Estimates from a network trained on simulations for known or invented materials

ML-r2SCAN with HSE06 band edges run on tetragonal SrWO₄ (strontium tungstate) in I4₁/a, Nd_{Sr} defect, growth conditions giving the lowest defect formation energy (remark: further charges may be stable) finished: formation energy with Fermi level in mid gap = -1.16 eV
an ML model of the study of a defect (r2SCAN, against HSE06's band edges, with one trapped carrier's self-interaction removed) run on Sc11Ta3O24 in P1, Ni on Sc's site (remark: further charges may be stable) finished: defect's formation energy in mid-gap, under the growth that favours it = 0.40 eV
ML-r2SCAN with HSE06 band edges run on orthorhombic Li₂PdO₂ in Immm, Cl_{O} defect, growth conditions giving the lowest defect formation energy (remark: further charges may be stable) finished: formation energy with Fermi level in mid gap = 2.71 eV
an ML model of the study of a defect (r2SCAN, against HSE06's band edges) run on tetragonal B₄As₃P in I4̄2m, Hᵢ defect (remark: further charges may be stable) finished: defect's formation energy in mid-gap, under the growth that favours it = 3.11 eV
an ML model of the study of a defect (r2SCAN+rVV10, against HSE06's band edges) run on tetragonal AgBe₂AlS₄ in I4̄2m, Hᵢ defect (remark: further charges may be stable) finished: defect's formation energy in mid-gap, under the growth that favours it = 2.10 eV
ML-r2SCAN+rVV10 with HSE06 band edges run on BaAg2SnS4 in P3121, Ag vacancy, in the growth that favours it most (remark: further charges may be stable) finished: formation energy with Fermi level in mid gap = 0.19 eV
ML-r2SCAN+rVV10 with HSE06 band edges run on monoclinic Hg₃S₂Se in Cc, Ag_{Hg} defect, growth conditions giving the lowest defect formation energy (remark: further charges may be stable) finished: formation energy with Fermi level in mid gap = 0.59 eV
an ML model of the study of a defect (r2SCAN, against HSE06's band edges) run on triclinic LiZn₃InS₅ in P1, P_{S} defect (remark: further charges may be stable) finished: defect's formation energy in mid-gap, under the growth that favours it = 1.04 eV
ML-r2SCAN with HSE06 band edges run on rhombohedral Pb₇Hf(FeO₃)₆ in R3̄, Mg_{Pb} defect, growth conditions giving the lowest defect formation energy (remark: further charges may be stable) finished: formation energy with Fermi level in mid gap = 1.23 eV
ML-r2SCAN+rVV10 with HSE06 band edges run on triclinic Ge₈Se₇S in P1̄, As_{Se} defect, growth conditions giving the lowest defect formation energy (remark: further charges may be stable) finished: formation energy with Fermi level in mid gap = 0.44 eV
ML-r2SCAN with HSE06 band edges run on tetragonal CuMg₂GaS₄ in I4̄2m, Te_{Mg} defect, growth conditions giving the lowest defect formation energy (remark: further charges may be stable) finished: formation energy with Fermi level in mid gap = 1.95 eV
ML-r2SCAN with HSE06 band edges run on baryte (barium sulfate), Sm_{Ba} defect, growth conditions giving the lowest defect formation energy (remark: further charges may be stable) finished: formation energy with Fermi level in mid gap = 1.14 eV
an ML model of the study of a defect (r2SCAN+rVV10, against HSE06's band edges, with one trapped carrier's self-interaction removed) run on tetragonal CdZnTe₂ in P4̄m2, Sb_{Te} defect (remark: further charges may be stable) finished: defect's formation energy in mid-gap, under the growth that favours it = 0.48 eV
ML-r2SCAN+rVV10 with HSE06 band edges run on monoclinic Ge₂SiP₃ in C2/m, Si_{Ge} defect, growth conditions giving the lowest defect formation energy (remark: further charges may be stable) finished: formation energy with Fermi level in mid gap = 0.01 eV
ML-r2SCAN with HSE06 band edges run on orthorhombic CdIn₂S₄ (cadmium indium sulfide) in Cccm, In_{S} defect, growth conditions giving the lowest defect formation energy (remark: further charges may be stable) finished: formation energy with Fermi level in mid gap = 1.51 eV
ML-r2SCAN with HSE06 band edges run on monoclinic Ca₃GaN₃ in C2, Ga_{Ca} defect, growth conditions giving the lowest defect formation energy (remark: further charges may be stable) finished: formation energy with Fermi level in mid gap = 1.42 eV